Machine-learning estimates, not calculations

alpha-GaN, defect pair of an aluminum-for-gallium substitution and vanadium at an interstitial site | ML-predicted HSE06 (remark: shallow levels aren't counted) | E(+2/+1) - E_VBM: 2.11 eV
c-BN, defect pair of a calcium-for-boron substitution and a native boron interstitial | surrogate HSE06 (remark: shallow levels aren't counted) | E(0/-2) - E_VBM: 5.36 eV
β-Ga2O3, defect pair of an oxygen-on-gallium antisite and a native oxygen interstitial | ML-predicted HSE06 (remark: shallow levels aren't counted) | E(+2/+1) - E_VBM: 1.03 eV
wurtzite AlN, defect pair of a gallium-for-aluminum substitution and a tungsten-for-aluminum substitution | estimated HSE06 (remark: shallow levels aren't counted) | E(-1/-2) - E_VBM: 5.42 eV